Estimates for ideal, clean interfaces

According to ML-estimated r2SCAN+rVV10, P63/mmc GaS(0001) on R-3 In6WO12(0001) has a work of interfacial separation of 0.34 J/m2.